Machine-learning estimates, not calculations

Crystal; Theory; Remark; Result
Fd-3m HfW2(100) on Fd-3m YRh2(100); ML-predicted r2SCAN+rVV10; -; interface separation energy 5.89 J/m^2
Fm-3m LiCl(100) on Fm-3m Ar(100); ML-predicted r2SCAN+rVV10; -; interface separation energy 0.14 J/m^2
P63/mmc Ti3Al(10-10) on I-42d AgInSe2(110); ML-predicted r2SCAN+rVV10; this method failed a lab check: work of separation; interface separation energy 2.49 J/m^2
VRh3(100) [Pm-3m]/lanthanum niobate (110) [C2/c] interface; ML-predicted r2SCAN+rVV10; this method failed a lab check: work of separation; interface separation energy 1.26 J/m^2
R-3m MoB2(01-12) on P4/mmm TiAlN2(001) [rock salt (100)]; ML-predicted r2SCAN+rVV10; -; interface separation energy 3.43 J/m^2
indium(110) [I4/mmm]/GeAsSe(001) [Pnna] interface; ML-predicted r2SCAN+rVV10; this method failed a lab check: work of separation; interface separation energy 0.38 J/m^2
SrMg(110) [Pm-3m]/Nb3Se4(10-10) [P63/m] interface; ML-predicted r2SCAN+rVV10; -; interface separation energy 1.38 J/m^2
tantalum carbide (100) [Fm-3m]/gallium nitride (10-10) [P63mc] interface; ML-predicted r2SCAN+rVV10; this method failed a lab check: work of separation; interface separation energy 1.8 J/m^2
cadmium telluride (111)B [F-43m]/titanium disulfide (0001) [P-3m1] interface; ML-predicted r2SCAN+rVV10; -; interface separation energy 0.4 J/m^2
magnesium sulfide (100) [Fm-3m]/Si2CN4(100) [Aea2] interface; ML-predicted r2SCAN+rVV10; -; interface separation energy 0.69 J/m^2
praseodymium oxysulfide (0001) [P-3m1]/hafnium oxide (110) [Fm-3m] interface; ML-predicted r2SCAN+rVV10; -; interface separation energy 1.87 J/m^2
YPt2(110) [Fd-3m]/Pd3Te2(010) [Cmcm] interface; ML-predicted r2SCAN+rVV10; -; interface separation energy 2.86 J/m^2
zirconium(0001) in contact with nickel disilicide (110) (fluorite type); ML-predicted r2SCAN+rVV10; this method has passed no lab check, and failed one on pairs that react; work of interfacial separation per unit area 4.01 J/m^2
magnesium sulfide (100) [Fm-3m]/strontium hafnate (101) [Pnma] interface; ML-predicted r2SCAN+rVV10; -; interface separation energy 0.9 J/m^2
P6/mmm ZrB2(11-20) on Fm-3m CaF2(110); ML-predicted r2SCAN+rVV10; this method failed a lab check: work of separation; interface separation energy 1.06 J/m^2
tin(110) [I41/amd]/Bi4Se3(0001) [R-3m] interface; ML-predicted r2SCAN+rVV10; -; interface separation energy 0.52 J/m^2
Fm-3m Al(111) on P63/mmc K3Sb(10-10); ML-predicted r2SCAN+rVV10; this method failed a lab check: work of separation; interface separation energy 0.54 J/m^2
Sr(001) on NbSi2(0001) (C40 structure); ML-predicted r2SCAN+rVV10; this method has passed no lab check, and failed one on pairs that react; work of interfacial separation per unit area 1.76 J/m^2
tungsten(111) [Im-3m]/strontium nitride bromide (10-14) [R-3m] interface; ML-predicted r2SCAN+rVV10; this method failed a lab check: work of separation; interface separation energy 1.93 J/m^2
Pm-3m HfIr3(100) on I41/amd Mo2N(001); ML-predicted r2SCAN+rVV10; -; interface separation energy 4.5 J/m^2
iridium oxide (110) [P42/mnm]/iron palladium (101) [P4/mmm] interface; ML-predicted r2SCAN+rVV10; -; interface separation energy 2.86 J/m^2
V2B3(010) [Cmcm]/TaMoN(001) [P4/nmm] interface; ML-predicted r2SCAN+rVV10; -; interface separation energy 5 J/m^2
P63/mmc PtSb(10-11) on Pmmn TaNi3(010); ML-predicted r2SCAN+rVV10; -; interface separation energy 3.6 J/m^2
thorium mononitride (111) [Fm-3m]/lanthanum oxyselenide (01-11) [P-3m1] interface; ML-predicted r2SCAN+rVV10; this method failed a lab check: work of separation; interface separation energy 1.3 J/m^2
tungsten(110) in contact with Sr-ended strontium stannate (010) (orthorhombic perovskite type); ML-predicted r2SCAN+rVV10; this method failed a lab check: a work of adhesion's change between two substrates; work of interfacial separation per unit area 1.35 J/m^2
ZrIr3(100) [Pm-3m]/cadmium chloride (0001) [R-3m] interface; ML-predicted r2SCAN+rVV10; this method failed a lab check: work of separation; interface separation energy 0.51 J/m^2
magnesium germanium phosphide (100) [I-42d]/chromium nitride (100) [Fm-3m] interface; ML-predicted r2SCAN+rVV10; -; interface separation energy 1.01 J/m^2
indium phosphide (111)B [F-43m]/bismuth selenide (0001) [R-3m] interface; ML-predicted r2SCAN+rVV10; -; interface separation energy 0.24 J/m^2
lanthanum monosulfide (100) [Fm-3m]/YCuO2(11-22) [P63/mmc] interface; ML-predicted r2SCAN+rVV10; this method failed a lab check: work of separation; interface separation energy 1.29 J/m^2
cobalt(0001) in contact with magnesium fluoride (110) (rutile type); ML-predicted r2SCAN+rVV10; this method failed a lab check: a work of adhesion's change between two substrates; work of interfacial separation per unit area 0.64 J/m^2
P63/mmc Nb2AlC(0001) on C2/c BiVO4(010); ML-predicted r2SCAN+rVV10; this method failed a lab check: work of separation; interface separation energy 3.44 J/m^2
PdCu3(110) [Pm-3m]/yttrium dodecaboride (111) [Fm-3m] interface; ML-predicted r2SCAN+rVV10; -; interface separation energy 3.85 J/m^2